Properties predicted by machine learning for known or invented materials.

[ML-r2SCAN] orthorhombic Ga9Lu3Os2 (space group Immm, no. 71): predicted band gap = 0.00 eV